Approximate values from a learned model for possibly hypothetical materials:

ML-r²SCAN and r²SCAN+rVV10 run on Ga9Sn4SeS15 in C2/m finished: static εr = 16.2
ML-DFT-r2SCAN run on Mo4Zn3Ca4Sr2Ba3O24 in P3 finished: static εr = 34.2
ML-DFT-HSE06 run on CaP2N4 in Cc finished: static εr = 11.5
ML-r²SCANh run on Sn4HgCa3O12 in C2/c finished: static εr = 14.5